formula  symmetry  system  functional  migration barrier [eV]
ZnMgSe2  P-4m2  interstitial Se diffusion, path: the easiest  ML-r2SCAN+rVV10 on a learned potential's paths  0.36
Na2BaNb2O7  Imm2  O migration by the vacancy mechanism, charge: -2, path: the easiest  ML-r2SCAN on a learned potential's paths  0.59
Nb2TiC2  C2  Nb diffusion via vacancies, path: the easiest  ML-r2SCAN on a learned potential's paths  3.53
ZnMg3Te4  P-1  interstitial Te diffusion, path: the easiest  ML-r2SCAN+rVV10 on a learned potential's paths  0.32
Mo3W  Cm  Mo diffusion via vacancies, path: the easiest  ML-r2SCAN on a learned potential's paths  1.59
Ca7VF16  P21  Ca migration by the interstitial mechanism, charge: 2, path: the easiest  ML-HSE06 on a learned potential's paths  1.19
zinc metagermanate (ZnGeO3)  R-3  O diffusion via vacancies, ion charge: -2, path: the easiest  ML-HSE06 on a learned potential's paths  1.00
Al2Nb3  P4_132  Nb diffusion via vacancies, path: the easiest  ML-r2SCAN on a learned potential's paths  1.05